These notes report only estimates from a machine-learned model of what the named methods would give, not calculations or measurements. Some random noise has been added.

For a system consisting of the NiGa (CsCl type)/Si(111) heterointerface hosting Te on the Si sublattice (remark: an idealized interface), the surrogate r2SCAN segregation energy per dopant atom is -1.44 eV.
Surrogate HSE06 puts the pair binding energy (energy of the isolated neutral defects minus that of the neutral pair) for the V_In defect in the first coordination shell of the Ta-on-Zn substitution in InGaZnO4 at 4.9 eV.
The predicted pair binding energy for Ni on the Zn sublattice directly beside a single Ca atom replacing Zn in zinc-blende ZnSe (remark: all defects neutral), using surrogate HSE06, is 0.7 eV.
In surrogate r2SCAN, the work of separation (relaxed, with the impurity staying on whichever surface gives the lower energy) associated with the Rh(001)/LiNbO3(11-20) (lithium niobate structure) interface after the addition of Mg at 8.6 atoms per nm² (remark: not checked against measurements) is 1.3 J/m².
Evaluating the pair binding energy (neutral charge states, negative if unbound) for the V_Zn defect with the Si-on-O substitution as its nearest neighbour in crystalline InGaZnO4, with Ga and Zn ordered in rows with surrogate HSE06 gives 6.36 eV.
